Approximate values: calculated results with some random noise added.

If you need the migration barrier height along [0 0 1] for tin interstitial migration in zircon-type O₄SiZr (#141, charge state 0), approximate r2SCAN meta-GGA gives about 0.43 eV.
In this work, the diffusion activation energy for diffusion of nickel-site ruthenium via nickel vacancies in fcc Ni (#225) at the approximate r2SCAN meta-GGA level is 2.8 eV.
Applied to BiOCl on SnS2, approximate r²SCAN+rVV10 with HSE06 band edges gives the CBO (top layer relative to the bottom layer) as about 0.39 eV.
Evaluating the electron injection barrier shift for an amorphous Ti₀.₃₃(Si,Ge)0.67 contact to Si₀.₅Ge₀.₅ with B replacing Ge at film site 4 (neighbors: 4 Ti + 3 Si, sample 2) with approximate r²SCAN (VASP, relaxed) gives about 0.08 eV.
Going by approximate HSE06 hybrid DFT, the 3D migration barrier for arsenic interstitial migration in zinc-blende SZn (#216, charge state +1) should be 1.09 eV.
